Estimated by a model fitted to DFT

## film of InF3(10-14) on TaON(100)
ML-predicted r2SCAN+rVV10 results
work of separation: 2.13 J/m²

## film of Al(110) on ZrGeTe4(010)
ML-predicted r2SCAN+rVV10 results
remark: this method failed a lab check: work of separation
work of separation: 0.54 J/m²

## P63/mmc TaS2(0001) on F-43m InP(110)
ML-predicted r2SCAN+rVV10 results
remark: this method failed a lab check: work of separation
work of separation: 0.48 J/m²

## film of RbSmSe2(10-14) on RbLaO2(0001)
ML-predicted r2SCAN+rVV10 results
work of separation: 0.25 J/m²

## film of Ta2Si(112) on GaF3(0001)
ML-predicted r2SCAN+rVV10 results
remark: this method failed a lab check: work of separation
work of separation: 3.02 J/m²

## P21/m Ta2Se3(10-1) on Pm-3m PdCu3(100)
ML-predicted r2SCAN+rVV10 results
work of separation: 1.36 J/m²

## film of MoP(0001) on NdSe2(10-2)
ML-predicted r2SCAN+rVV10 results
remark: this method failed a lab check: work of separation
work of separation: 2.7 J/m²

## film of Pr(0001) on Hf5Ge3(10-11)
ML-predicted r2SCAN+rVV10 results
work of separation: 2.55 J/m²